Estimates, from a fitted model

Columns: ML-estimated melting point T_m [K]; ML-estimated total thermal conductivity [W/(cm K)]
ScBr3 = 1000, 0.0170
HfCa3Tl2Si3 = 1400, 0.084
Cs2CaCl4 = 1000, 0.0096
Tm26Ru8B9 = 1500, 0.0196
VHg = 1400, 0.250
InO = 1600, 0.212
SrCdGeSe4 (space group No. 40) = 1200, 0.0077
SbSe2 = 830, 0.0135